# Properties predicted by machine learning for real and hypothetical materials (not simulated directly)

Within ML-r2SCAN, Ge2 O9 Sr3 Zr1 [P-3m1, No. 164] is found to have an εs of 29.3.
La vacancy in BaAgLaSe3 [P21/m] (in the growth that favours it most) was studied in ML-r2SCAN+rVV10 with HSE06 band edges (remark: further charges may be stable), where its E_form (EF at midgap) equals 1.94 eV.
The (112) surface of CaSc2Ru4Si3 [P-4m2] was studied in ML-r2SCAN, where its work function Φ equals 3.92 eV.
an amorphous SiO2/HfO2 gate stack with 75% Nd–25% Ca oxide dipole layer was studied in ML-r2SCAN (remark: a learned potential made the glass; this method failed a lab check; the HfO2 is largely crystalline), where its change in threshold voltage equals -0.693 V.
a film of Ta (110) on Ti-terminated PbTiO3 (100) was studied in ML-r2SCAN+rVV10 with HSE06 band edges, where its Schottky barrier height for electrons equals 0.29 eV.
Within ML-r2SCAN, Al3 Li1 Mg2 Te7 [C2, No. 5] is found to have a predicted E_gap of 2.58 eV.
Within ML-HSE06 with spin–orbit coupling, the Ge/Ge0.6875Si0.3125 interface, (001) orientation, at the in-plane lattice constant of ZnSe (remark: this method failed a lab check) is found to have a VBO (first layer − the second layer) of 0.24 eV.
SrSnO3/Ba0.5Pb0.5TiO3 on CaZrO3(001) was studied in an ML model of a dielectric-dependent hybrid with spin–orbit coupling (remark: this method failed a lab check), where its VBO (first layer − the second layer) equals -1.59 eV.